Calculated results with some random noise added

{"compound": "wurtzite GaN", "space_group": "P63mc", "system": "vacant gallium site", "method": "approximate HSE06", "transition level below conduction band (0/-1) [eV]": 1.39}
{"compound": "rhombohedral LaAlO3", "system": "complex of Mg substituting for Al and a vacancy on the La site", "method": "approximate HSE06", "binding energy (positive if they attract) (Fermi level at mid-gap) [eV]": -0.66}
{"compound": "zinc-blende GaAs", "space_group": "F-43m", "system": "nearest-neighbor pair of substitutional N on the As sublattice and B in place of one Ga atom", "method": "approximate HSE06", "remark": "B_Ga–N_As(-2) has rearranged away from the named sites", "binding energy for B_Ga(0) + N_As(0) + 2 e⁻ → B_Ga–N_As(-2) [eV]": 0.38}
{"compound": "monoclinic HfO2", "system": "barium substituting for hafnium next to tungsten at a hafnium site", "method": "approximate HSE06", "stabilization energy of the pair in Ba_Hf(-2) + W_Hf(+1) → Ba_Hf–W_Hf(-1) [eV]": 0.89}
{"compound": "alpha-Al2O3", "space_group": "R-3c", "system": "complex of substitutional Cl on the O site and a vacancy on the O sublattice at nearest-neighbour separation", "method": "approximate HSE06", "remark": "the host may rearrange around Cl_O–v_O(-1); the host may rearrange around Cl_O–v_O(-2); a lower state of Cl_O–v_O(-2) may be missing", "(-1/-2) level measured from the valence band maximum [eV]": 7.79}
{"compound": "wurtzite AlN", "space_group": "P63mc", "system": "Ga_Al-O_N complex", "method": "approximate HSE06", "binding energy for all-neutral constituents [eV]": 0.78}
{"compound": "SiC", "space_group": "P63mc", "system": "interstitial Fe atoms in charge state 0, 4H, unpaired electrons: 2", "method": "approximate r2SCAN", "activation energy for migration (within the (0 0 1) plane) [eV]": 1.95}
{"compound": "m-ZrO2", "system": "substitutional calcium on the zirconium sublattice next to a calcium atom occupying a zirconium site", "method": "approximate HSE06", "remark": "the host may rearrange around Ca_Zr–Ca_Zr(+1); a lower state of Ca_Zr–Ca_Zr(+1) may be missing; the host may rearrange around Ca_Zr(0)", "binding energy (positive if they attract) (Ca_Zr(0) + Ca_Zr(0) + h⁺ → Ca_Zr–Ca_Zr(+1)) [eV]": 0.74}
{"compound": "beta-Si3N4", "system": "P substituting for Si beside Mg replacing a Si atom", "method": "approximate HSE06", "binding energy (positive if they attract) (Mg_Si(-2) + P_Si(+1) → Mg_Si–P_Si(-1)) [eV]": 1.52}
{"compound": "HfZrO4", "space_group": "Pc", "system": "single Hf vacancy in the first coordination shell of the O vacancy, an ordered alloy", "method": "approximate HSE06", "remark": "v_Hf–v_O(-4) may not be converged; v_Hf can rearrange into a lower defect", "binding energy (positive if they attract) (v_Hf(-4) + v_O(0) → v_Hf–v_O(-4)) [eV]": 0.22}
{"compound": "beta-Ga2O3", "space_group": "C2/m", "system": "In on Ga's site next to Li on Ga's site", "method": "approximate HSE06", "remark": "the host may rearrange around In_Ga–Li_Ga(+1)", "energy of the +1/0 transition below the conduction band bottom [eV]": 3.17}
{"compound": "c-In2O3", "system": "Ti on the In sublattice directly beside Mg on the In sublattice", "method": "approximate HSE06", "transition level for +1/0 relative to the VBM [eV]": 0.54}
{"compound": "rock-salt TaC", "system": "Ti on Ta moving with a neighbouring V_Ta", "method": "approximate r2SCAN", "remark": "The lowest form has the vacancy as far from the guest as the definition allows, so they may repel, and be kept together only by the definition", "migration barrier (in all three dimensions) [eV]": 5.35}
{"compound": "orthorhombic Si2N2O", "system": "B_int in charge state +3", "method": "approximate r2SCAN", "long-range migration barrier (along [0 0 1]) [eV]": 1.19}
{"compound": "ZnTe", "space_group": "F-43m", "system": "interstitial La diffusion, zinc-blende, charge +3", "method": "approximate HSE06", "remark": "The r2SCAN search in the smaller supercell gave a path whose top lies 0.3 eV above this path's highest saddle in that same cell", "energy barrier for diffusion (excluding formation) (in all three dimensions) [eV]": 0.59}
{"compound": "alpha-quartz SiO2", "system": "P at a site normally held by Si paired with one Mg atom in place of a host Si atom at nearest-neighbour distance", "method": "approximate HSE06", "remark": "the host may rearrange around Mg_Si–P_Si(+2); the host may rearrange around Mg_Si(+1); a lower state of Mg_Si(+1) may be missing", "binding energy (positive if they attract) (Mg_Si(+1) + P_Si(+1) → Mg_Si–P_Si(+2)) [eV]": 0.92}
{"compound": "hexagonal La2O3", "system": "vacancy of O next to a vacancy of O", "method": "approximate HSE06", "binding energy in the neutral charge state [eV]": -0.73}
{"compound": "bulk hexagonal BN", "system": "nearest-neighbour configuration of the N_B substitutional defect and Al occupying one B site", "method": "approximate HSE06", "binding energy (positive if they attract) (between neutral defects) [eV]": 0.3}
{"compound": "rutile TiO2", "system": "nearest-neighbor pair of a vacant oxygen site and fluorine at an oxygen site", "method": "approximate HSE06", "remark": "sensitive to the host's soft mode", "reaction energy gain for F_O(0) + v_O(+1) → F_O–v_O(+1) [eV]": -0.15}
{"compound": "wurtzite BeO", "system": "vacant oxygen site next to a V_O vacancy", "method": "approximate HSE06", "ε(0/-1) − E_V [eV]": 8.05}
{"compound": "bulk 2H-MoS2", "system": "Cl atom occupying a S site paired with substitutional Re on the Mo sublattice", "method": "approximate HSE06", "remark": "the donor level of Re_Mo is probably too deep", "binding energy (positive if they attract) (Fermi level at the valence band's top) [eV]": -0.82}
{"compound": "diamond cubic Si", "system": "one Au atom in place of a host Si atom adjacent to the Bi_Si substitutional defect", "method": "approximate HSE06", "binding energy (positive if they attract) (Fermi level at the conduction band's bottom) [eV]": 0.69}
{"compound": "zinc-blende BAs", "system": "C_As-V_B complex", "method": "approximate HSE06", "binding energy for C_As(-1) + v_B(0) + h⁺ → C_As–v_B(0) [eV]": 1.17}
{"compound": "diamond", "system": "hydrogen interstitial", "method": "approximate HSE06", "ε(0/-1) − E_V [eV]": 4.03}